Estimated by a model fitted to DFT

| Formula | Case | Method | Binding energy E_b for (Nb_Hf–Zr_Hf) (q = -1) formed from Nb_Hf (q = -1) + Zr_Hf (q = 0) (positive = bound) [eV] |
|---|---|---|---|
| m-HfO2 | Nb_Hf–Zr_Hf center | surrogate HSE06 | 0.02 |